Estimates, from a fitted model

Columns: ML-estimated a-axis lattice constant [Å]; ML-estimated Debye temperature [K]; ML-estimated melting point [K]
Zr₄Sb₂N [Fd3̄m, cubic] = 9.16, 285, 2000
KAl₃Ag₆S₂O₁₄ [R3̄m, rhombohedral] = 7.19, 319, 1100
HfSi3 [Pm-3m] = 3.873, 433, 1600
GdZnCu4 [F-43m] = 6.80, 288, 1200
Pd₂GeSn₄ [Fd3̄m, cubic] = 9.44, 220, 810
K₂GeBr₆ [P3̄m1, trigonal] = 10.08, 143, 730
W₀.₉₇Mo₀.₀₃Ge₂ [P6₃/mmc, hexagonal] = 3.543, 462, 1800
LaBiSe₂O₀.₄₅F₀.₅₅ [P4/nmm, tetragonal] = 4.131, 200, 1400
SrCu₃Cr₄O₁₂ [Im3̄, cubic] = 7.12, 634, 1600
Rb₃Ca₃InAs₄ [P6₃mc, hexagonal] = 9.44, 209, 1300
CsCeTeSe [R-3m] = 4.643, 158, 1500
Pt₃Zn₂Al [P3̄m1, trigonal] = 3.996, 300, 1600
AsH₆BrO₄ [I4̄2d, tetragonal] = 8.81, 253, 430
Ca₂ZnCu₂Se₂O₂ [I4/mmm, tetragonal] = 3.981, 287, 1500
Rb₂Mg₂Cu₃F₁₂ [P2₁3, cubic] = 8.48, 358, 1100
Ca₂Bi₂FO₆ [Fd3̄m, cubic] = 10.60, 367, 1500
Sc2P0.72Ir5B1.8Si0.2 [P4/mbm] = 9.58, 354, 2200
TbSe2 [P6/mmm] = 4.125, 244, 1800
Pd1.68Cr1.33P0.891Nb0.099 [I-4] = 9.84, 288, 1400
NbCo [P4/mmm, tetragonal] = 3.098, 378, 1700
Ni₀.₇₈₄Mn₀.₁₉₆Fe₂.₀₁O₄ [Fd3̄m, cubic] = 8.48, 529, 1700
NdCu₄As₁₂ [Im3̄, cubic] = 9.02, 303, 1100
LiZnAu3H6N6 [P312] = 6.70, 240, 620
LuCo₆Sn₆ [P6/mmm, hexagonal] = 5.752, 370, 1400